Approximate values from a learned model for possibly hypothetical materials.

| Compound | Space group | Method | C33 [GPa] |
|---|---|---|---|
| ScNiPd | P-62m | ML-r2SCAN meta-GGA | 187 |
| monoclinic intermetallic Y₂MgPt₂In₃ | Cm, No. 8 | ML-r2SCAN meta-GGA | 126 |
| monoclinic Sr₃P₄Ge₂ | C2/m, No. 12 | ML-r2SCAN meta-GGA | 90 |
| monoclinic cesium indium oxide Cs₅InO₄ | P2₁/c, No. 14 | ML-r²SCAN+U+rVV10 | 44 |
| tetragonal scandium nickel rhodium boride Sc₂NiRh₅B₂ | P4/mbm, No. 127 | ML-r2SCAN meta-GGA | 348 |
| monoclinic intermetallic Pd₈CuAl₂ | C2/m, No. 12 | ML-r2SCAN meta-GGA | 248 |
| tetragonal intermetallic V₂InMoPb₂ | I4mm, No. 107 | ML-r2SCAN meta-GGA | 108 |
| tetragonal Bi₃Ni₂As₂N₃ | I4/mmm, No. 139 | ML-r2SCAN meta-GGA | 222 |
| Y5Sn2Al | I4/mcm | ML-r2SCAN meta-GGA | 82 |
| rhombohedral potassium gold sulfide K₃AuS₂ | R3̄m, No. 166 | ML-r2SCAN meta-GGA | 50 |
| tetragonal strontium beryllium antimonide SrBe₂Sb₂ | I4/mmm, No. 139 | ML-r²SCAN+rVV10 | 77 |
| triclinic cadmium iron fluoride CdFeF₆ | P1̄, No. 2 | ML-r²SCAN+U | 58 |
| Ca2Rh3IrGe4 | P-4m2 | ML-r2SCAN meta-GGA | 162 |
| Pd4PtGa3 | I4/mmm | ML-r2SCAN meta-GGA | 224 |
| hexagonal NiCO₂ | P6₃, No. 173 | ML-r²SCAN+U | 206 |
| tetragonal vanadium copper germanide VCuGe | I4/mmm, No. 139 | ML-r2SCAN meta-GGA | 262 |